Estimated by a model fitted to DFT

| compound | functional | remark | work of separation per unit area [J/m2] |
|---|---|---|---|
| Fm-3m PbSe(110) on I4/mmm Ba₂ZrO₄(110) | ML-estimated r2SCAN+rVV10 | - | 0.8 |
| Im-3m Fe(110) on Fd-3m YIr₂(110) | ML-estimated r2SCAN+rVV10 | - | 4 |
| P4/nmm HfSiS(001) on I4/mmm In(110) | ML-estimated r2SCAN+rVV10 | - | 0.4 |
| F-43m GaP(110) on Cmc2₁ HfGeTe₄(010) | ML-estimated r2SCAN+rVV10 | - | 0.3 |
| P4₂/mnm TaO₂(101) on Pm-3m FeRh(110) | ML-estimated r2SCAN+rVV10 | - | 2.2 |
| P6/mmm TaB₂(0001) on Pm-3m TaIr₃(111) | ML-estimated r2SCAN+rVV10 | - | 6 |
| Pnma NaMgF3(010) on I41/amd TiO2(112) | ML-estimated r2SCAN+rVV10 | - | 1.1 |
| I4/mmm In(110) on Pm-3m FeRh(100) | ML-estimated r2SCAN+rVV10 | - | 2.8 |
| Pm-3m TbHg(100) on Pm-3m PdCu₃(111) | ML-estimated r2SCAN+rVV10 | - | 3.1 |
| C2/c Cu₆Sn₅(001) on Immm Rb₂PtS₂(001) | ML-estimated r2SCAN+rVV10 | this method failed a lab check: work of separation | 0.4 |
| Fm-3m K2Pt(111) on R-3m Ba3Nb2O8(0001) | ML-estimated r2SCAN+rVV10 | - | 0.7 |
| I4/mmm TiGa3(101) on P63/mmc Tm(0001) | ML-estimated r2SCAN+rVV10 | - | 3.1 |